{"compound": "VGeSi", "space_group": "Cmcm", "method": "ML-r2SCAN meta-GGA", "room-temperature resistivity [uOhm cm]": 30}
{"compound": "TmBi₂O₄I", "space_group": "P4/mmm", "system": "carbon incorporated on the bismuth sublattice", "method": "ML-r2SCAN with HSE06 band edges", "remark": "further charges may be stable; 4f levels left out", "transition level ε(0/-1) measured from the VBM [eV]": 1.3}